* amorphous In75Mg15Sn10 oxide: ML-r2SCAN (remark: a learned potential made the glass) static relative permittivity 15.3
* tetragonal In4Co4Ba5 (space group I4/m, tetragonal): ML-r2SCAN rigidity modulus 12.6 GPa
* amorphous titanium aluminum yttrium oxide (Al/(Ti+Al+Y) = 0.42, Y/(Ti+Al+Y) = 0.1): ML-r2SCAN (remark: a learned potential made the glass) static relative permittivity 18.3
* monoclinic HfF4·8H2O (space group C2/c, monoclinic): ML-r²SCAN+rVV10 predicted band gap Eg 6.34 eV
* 2L 1T-Nb2CS2: ML-r²SCAN+rVV10 (remark: this method failed a lab check) work of separation 0.393 J m⁻²
* β-Al1.25In0.5Ga0.25O3/β-(AlxGa1−x)2O3 (x = 0.75) heterojunction (substrate: β-Ga2O3(010)): an ML model of a dielectric-dependent hybrid + spin-orbit coupling (remark: this method failed a lab check) band offset CBM(β-Al1.5Ga0.5O3) − CBM(β-Al1.25In0.5Ga0.25O3) 1.07 eV
* orthorhombic Pt2CoRh (space group Cmcm, orthorhombic): ML-r2SCAN incompressibility 242 GPa
* orthorhombic Zn4CdTe4S (space group Imm2, orthorhombic), Sm on the Cd site: ML-r²SCAN+rVV10 with HSE06 band edges (remark: further charges may be stable; 4f levels left out) ε(+1/0) − Ev 1.91 eV